Estimates from a network trained on simulations for materials that may not exist (not simulated directly):

* BaNbZn2Bi2Sb (P4/mmm): ML-r²SCAN+rVV10 shear modulus 21.8 GPa